Ho3O3(PO4) (C2/m)
functional: ML-r2SCAN shifted to the HSE06 gap
reciprocal dispersive power: 57.9

Cu2YNpO6 (R-3, #148)
functional: ML-r2SCAN shifted to the HSE06 gap
reciprocal dispersive power: 12.5

Se10H10F4N3RuO (Cc)
functional: ML-r2SCAN+rVV10 shifted to the HSE06 gap
reciprocal dispersive power: 9.2

Rb2Sr4NpPaO10 (Immm, #71)
functional: ML-r2SCAN shifted to the HSE06 gap
reciprocal dispersive power: 41.9

C6H4N2S2 (P21/c, #14)
functional: ML-r2SCAN+rVV10 shifted to the HSE06 gap
reciprocal dispersive power: 12.1

NaPbB5O9 (P21/c, #14)
functional: ML-r2SCAN shifted to the HSE06 gap + SOC
reciprocal dispersive power: 42.5

Cs3Rb2Ba2Cl3F18 (P1, #1)
functional: ML-r2SCAN shifted to the HSE06 gap
reciprocal dispersive power: 38.9

Ba2BeWO6 (I4/m, #87)
functional: ML-r2SCAN shifted to the HSE06 gap
reciprocal dispersive power: 25.1

Ba2CaV4Zn2F18 (C2/c, #15)
functional: ML-r2SCAN+U shifted to the HSE06 gap
reciprocal dispersive power: 63

Bi2Ge2O7 (P6, #168)
functional: ML-r2SCAN shifted to the HSE06 gap
reciprocal dispersive power: 26.2

CaTeF6 (Fm-3m, #225)
functional: ML-r2SCAN+rVV10 shifted to the HSE06 gap
reciprocal dispersive power: 31.6

C6H2Br2ClF (P21/c, #14)
functional: ML-r2SCAN+rVV10 shifted to the HSE06 gap
reciprocal dispersive power: 25.8

RaB2S4 (R-3, #148)
functional: ML-r2SCAN shifted to the HSE06 gap
reciprocal dispersive power: 17.5

TlFeRhF6 (C2)
functional: ML-r2SCAN+U shifted to the HSE06 gap
reciprocal dispersive power: 24.9

FrZnAlF6 (Imma, #74)
functional: ML-r2SCAN shifted to the HSE06 gap + SOC
reciprocal dispersive power: 105

TmCoSc5O10 (P63/mcm, #193)
functional: ML-r2SCAN+U shifted to the HSE06 gap
reciprocal dispersive power: 38.7